crystal; space group; method; shear modulus G [GPa]
Tl4In3AlS8; Cc, No. 9; ML-r²SCAN+rVV10; 10.7